| Compound | Symmetry | System | Method | Result |
|---|---|---|---|---|
| Hf7Ti2V2O22 | P-1 | - | ML-r2SCAN | ΔE to next VB (same spin) 0.269 eV |
| CsIn2As3 | Cc | for T = 300 K | ML-r2SCAN+rVV10 | constant-volume heat capacity 1.27 MJ/(m³ K) |
| BaTaGaSi2N2O6 | Cc | - | ML-r2SCAN shifted to the HSE06 gap | refractive index extrapolated to infinite wavelength 1.89 |
| Rb2Mn(NO2)2F2 | Cmce | - | ML-HSE06 | electronic polarisability 13.2 Å³ per formula unit |
| La2AuSi7P3 | I-4m2 | - | ML-r2SCAN | estimated band gap with SOC 0.02 eV |
| Sr2Pt4ZnAl3 | P-4m2 | - | ML-r2SCAN | resistivity × MFP, worst axis 25.9 ×10⁻¹⁶ Ω m² |
| Ba2La2RuWO | I4/mmm | - | ML-r2SCAN+rVV10 | Poisson coefficient 0.297 |
| MoSbOF9 | P21/c | - | ML-HSE06 | estimated direct band gap 5.61 eV |